# Approximate values from a learned model (not first-principles results)

When a-Zr0.76In0.14Ga0.08Sn0.02O1.89 is calculated with ML-DFT-r2SCAN (remark: a learned potential made the glass), the total dielectric constant (electronic + ionic) is 21.5.

When amorphous Si16As11Nb73 is calculated with ML-DFT-r2SCAN (remark: a learned potential made the glass), the total dielectric constant (electronic + ionic) is 18.3.

We ran ML-DFT-r2SCAN on a-Si0.52B0.28Y0.13Ta0.07O1.83 (remark: a learned potential made the glass) and found that its total dielectric constant (electronic + ionic) is 5.84.

When amorphous Zn49Ga29S17In5 oxide is calculated with ML-DFT-r2SCAN (remark: a learned potential made the glass), the total dielectric constant (electronic + ionic) is 10.7.

When a-Te0.7W0.25Ti0.05O2.25 is calculated with ML-DFT-r2SCAN (remark: a learned potential made the glass), the total dielectric constant (electronic + ionic) is 24.2.

We ran ML-DFT-r2SCAN on a-Si0.48Ti0.34Zr0.18O2 (remark: a learned potential made the glass) and found that its total dielectric constant (electronic + ionic) is 10.3.

We ran ML-DFT-r2SCAN on a-Ga0.4As0.21Se0.39 (remark: a learned potential made the glass) and found that its total dielectric constant (electronic + ionic) is 13.0.

We ran ML-DFT-r2SCAN on amorphous Si77B12Ni11 oxynitride with 16% N (remark: a learned potential made the glass) and found that its total dielectric constant (electronic + ionic) is 4.76.

We ran ML-DFT-r2SCAN on amorphous Zr38La26Si23Al13 oxide (remark: a learned potential made the glass) and found that its total dielectric constant (electronic + ionic) is 16.8.

When a-In0.13Ge0.25Se0.05S0.57 is calculated with ML-DFT-r2SCAN (remark: a learned potential made the glass), the total dielectric constant (electronic + ionic) is 10.4.

We ran ML-DFT-r2SCAN on amorphous Si79B21 oxynitride with 10% N (remark: a learned potential made the glass) and found that its total dielectric constant (electronic + ionic) is 3.98.

We ran ML-DFT-r2SCAN on a-Y0.77Si0.19In0.04O1.595 (remark: a learned potential made the glass) and found that its total dielectric constant (electronic + ionic) is 15.8.

We ran ML-DFT-r2SCAN on a-P0.27Te0.73 (remark: a learned potential made the glass) and found that its total dielectric constant (electronic + ionic) is 32.4.

We ran ML-DFT-r2SCAN on a-In0.62Ga0.15Zn0.13Sn0.1O1.485 (remark: a learned potential made the glass) and found that its total dielectric constant (electronic + ionic) is 15.2.

When a-Sn0.74Hf0.17Ge0.09O2 is calculated with ML-DFT-r2SCAN (remark: a learned potential made the glass), the total dielectric constant (electronic + ionic) is 14.8.

When a-SiYOxNy (Si:Y = 80:20, O:N = 52:48) is calculated with ML-DFT-r2SCAN (remark: a learned potential made the glass), the total dielectric constant (electronic + ionic) is 9.2.

We ran ML-DFT-r2SCAN on a-As0.09S0.91 (remark: a learned potential made the glass) and found that its total dielectric constant (electronic + ionic) is 5.13.

We ran ML-DFT-r2SCAN on a-Sb0.25B0.34S0.41 (remark: a learned potential made the glass) and found that its total dielectric constant (electronic + ionic) is 13.9.

When a-Sb0.07Te0.27Se0.66 is calculated with ML-DFT-r2SCAN (remark: a learned potential made the glass), the total dielectric constant (electronic + ionic) is 19.9.

When a-Ag0.27Ge0.35Se0.15S0.23 is calculated with ML-DFT-r2SCAN (remark: a learned potential made the glass), the total dielectric constant (electronic + ionic) is 22.2.

We ran ML-DFT-r2SCAN on a-AlSiLaHfOxNy (Al:Si:La:Hf = 68:18:9:5, O:N = 54:46) (remark: a learned potential made the glass) and found that its total dielectric constant (electronic + ionic) is 11.6.

We ran ML-DFT-r2SCAN on a-Zn0.36Ga0.34Ti0.18Sn0.12O1.47 (remark: a learned potential made the glass) and found that its total dielectric constant (electronic + ionic) is 14.9.

When a-Zr0.31Te0.62Se0.07 is calculated with ML-DFT-r2SCAN (remark: a learned potential made the glass), the total dielectric constant (electronic + ionic) is 22.3.

We ran ML-DFT-r2SCAN on a-SiBAlOxNy (Si:B:Al = 60:22:18, O:N = 66:34) (remark: a learned potential made the glass) and found that its total dielectric constant (electronic + ionic) is 5.63.